Estimated by a model fitted to DFT

{"formula": "polar orthorhombic HfO2", "case": "Ba_Hf substitution next to a Cd_Hf substitution", "xc": "ML-estimated HSE06", "complex binding energy for total charge 0 [eV]": 1.21}
{"formula": "diamond", "case": "extra Ni atom between lattice sites and the N-on-C substitution side by side", "xc": "estimated HSE06", "energy gain upon N_C(0) + Ni_i(0) → N_C–Ni_i(0) [eV]": 2.05}
{"formula": "A-La2O3", "case": "1NN complex of an interstitial Ni atom with the Si-on-O substitution", "xc": "ML-estimated HSE06", "Fermi-level-dependent binding energy at mid-gap [eV]": 0.74}
{"formula": "monoclinic ZrO2", "case": "complex of Ba at a Zr site and Ca substituting for Zr", "xc": "estimated HSE06", "energy gain upon Ba_Zr(0) + Ca_Zr(-2) → Ba_Zr–Ca_Zr(-2) [eV]": 0.92}
{"formula": "β-Ga2O3", "case": "La on Ga's site next to N on O's site", "xc": "estimated HSE06", "binding energy for La_Ga(0) + N_O(-1) → La_Ga–N_O(-1) [eV]": -0.33}
{"formula": "cuprite Cu2O", "case": "scandium on the copper site next to a Cl_i interstitial", "xc": "ML-HSE06", "binding energy (positive if they attract) (between neutral defects) [eV]": 1.07}
{"formula": "wurtzite GaN", "sg": "P63mc", "case": "first-neighbour pair formed by a single Ge atom replacing Ga and an extra Cl atom between lattice sites", "xc": "surrogate HSE06", "binding energy (positive if they attract) (Fermi level at the conduction band's bottom) [eV]": 0.59}
{"formula": "4H-SiC", "case": "Se-on-Si substitution directly beside substitutional F on the C site", "xc": "ML-predicted HSE06", "binding energy (positive if they attract) (between neutral defects) [eV]": 2.83}
{"formula": "wurtzite AlN", "sg": "P63mc", "case": "C_Al-In_Al pair", "xc": "surrogate HSE06", "fixed-charge binding energy (q = -3) [eV]": 0.55}
{"formula": "cubic Y2O3", "sg": "Ia-3", "case": "Li_i-Ni_i pair", "xc": "ML-predicted HSE06", "stabilization energy of the pair in Li_i(+1) + Ni_i(+2) → Li_i–Ni_i(+3) [eV]": -0.45}
{"formula": "bixbyite In2O3", "sg": "Ia-3", "case": "C on O's site next to interstitial Be", "xc": "ML-HSE06", "stabilization energy of the pair in C_O(+2) + Be_i(+2) → C_O–Be_i(+4) [eV]": -0.91}
{"formula": "α-Al2O3", "case": "Mn_Al-Sn_Al complex", "xc": "estimated HSE06", "E_B (neutral) [eV]": 3.13}
{"formula": "ZrSiO4", "sg": "I41/amd", "case": "substitutional As on the O sublattice paired with O replacing a Zr atom", "xc": "surrogate HSE06", "pair binding energy at total charge +3 [eV]": 3.91}
{"formula": "diamond-cubic Ge", "case": "P_Ge-Na_i complex", "xc": "ML-HSE06", "charge-neutral pair binding energy [eV]": 0.09}
{"formula": "quartz-type GeO2", "case": "Mo on the Ge sublattice adjacent to S at a site normally held by O", "xc": "ML-estimated HSE06", "binding energy (positive if they attract) (Mo_Ge(+2) + S_O(0) → Mo_Ge–S_O(+2)) [eV]": 0.37}
{"formula": "B4 ZnO", "case": "one F atom in an interstitial position next to the Mg_Zn substitutional defect", "xc": "ML-estimated HSE06", "binding energy (positive if they attract) (Mg_Zn(0) + F_i(-1) → Mg_Zn–F_i(-1)) [eV]": 0.3}
{"formula": "cassiterite (SnO2)", "case": "substitutional Cd on the Sn sublattice paired with substitutional N on the O sublattice", "xc": "estimated HSE06", "binding energy (positive if they attract) (between neutral defects) [eV]": 1.72}
{"formula": "HfSiO4", "sg": "I41/amd", "case": "nearest-neighbour pair of the N-on-O substitution and one Na atom in place of a host Si atom", "xc": "surrogate HSE06", "energy lowering upon pairing, N_O(+4) + Na_Si(0) → N_O–Na_Si(+4) [eV]": 6.06}
{"formula": "tetragonal SrTiO3", "case": "Ta substituting for Sr next to a V_Ti vacancy", "xc": "ML-HSE06", "stabilization energy of the pair in Ta_Sr(+3) + v_Ti(-4) → Ta_Sr–v_Ti(-1) [eV]": 0.97}
{"formula": "2H-MoS2", "case": "O interstitial as a nearest neighbour of one As atom in place of a host Mo atom", "xc": "ML-predicted HSE06", "binding energy (positive if they attract) (between neutral defects) [eV]": 0.23}
{"formula": "MgO", "sg": "Fm-3m", "case": "F_O-N_i pair", "xc": "surrogate HSE06", "fixed-charge binding energy (q = +3) [eV]": -0.72}
{"formula": "β-Si3N4", "sg": "P63/m", "case": "missing Si atom beside Hf in place of one Si atom", "xc": "ML-estimated HSE06", "pair binding energy (Hf_Si(0) + v_Si(-3) → Hf_Si–v_Si(-3)) [eV]": 1.29}
{"formula": "Hf0.5Zr0.5O2 in hafnia's polar orthorhombic form, with Hf and Zr in alternate (001) planes", "case": "Ge occupying one Hf site as a nearest neighbour of the Sc_Hf substitutional defect", "xc": "ML-HSE06", "stabilization energy of the pair in Ge_Hf(+1) + Sc_Hf(0) → Ge_Hf–Sc_Hf(+1) [eV]": 0.28}
{"formula": "zinc-blende ZnTe", "case": "Be_i defect adjacent to Y at a site normally held by Zn", "xc": "ML-predicted HSE06", "binding energy, neutral complex from neutral partners [eV]": 0.37}
{"formula": "zinc-blende AlAs", "case": "Ag on Al's site next to a vacancy of Al", "xc": "ML-estimated HSE06", "fixed-charge binding energy for Ag_Al(-1) + v_Al(0) → Ag_Al–v_Al(-1) [eV]": 0.76}
{"formula": "Si2N2O", "sg": "Cmc21", "case": "As_Si-O_N complex", "xc": "estimated HSE06", "energy released by the reaction As_Si(+1) + O_N(+1) → As_Si–O_N(+2) [eV]": -1.21}
{"formula": "cubic GaSb", "case": "Si at a site normally held by Sb immediately neighbouring an extra Cr atom between lattice sites", "xc": "surrogate HSE06", "binding energy (positive if they attract) (Fermi level at the conduction band's bottom) [eV]": 0.2}
{"formula": "silicon", "case": "interstitial N next to interstitial Si", "xc": "ML-HSE06", "binding energy (positive if they attract) (Fermi level at the valence band's top) [eV]": 2.3}
{"formula": "α-quartz SiO2", "case": "N on O's site next to Y on Si's site", "xc": "surrogate HSE06", "binding energy associated with N_O(+1) + Y_Si(0) → N_O–Y_Si(+1) [eV]": 2.36}
{"formula": "CuAu-I ordered InGaAs2", "sg": "P-4m2", "case": "first-neighbour pair formed by the Hf_Ga substitutional defect and the As vacancy, an ordered alloy", "xc": "surrogate HSE06", "binding energy associated with Hf_Ga(+1) + v_As(+1) + 2 e⁻ → Hf_Ga–v_As(0) [eV]": 0.27}
{"formula": "anatase TiO2", "case": "Nb occupying one Ti site as a nearest neighbour of Be on the Ti sublattice", "xc": "estimated HSE06", "energy lowering upon pairing, Be_Ti(0) + Nb_Ti(+1) → Be_Ti–Nb_Ti(+1) [eV]": 0.22}
{"formula": "InGaZnO4", "sg": "P2/m", "case": "Al_Zn-Fe_In pair, an ordered alloy", "xc": "ML-predicted HSE06", "binding energy (positive if they attract) (between neutral defects) [eV]": 0.77}